Properties predicted by machine learning for real and hypothetical materials.

ML-DFT (r2SCAN) predicts that Cu4Nb2In (C2/m, monoclinic) has a magnetic ordering temperature in the mean-field approximation of 150 K.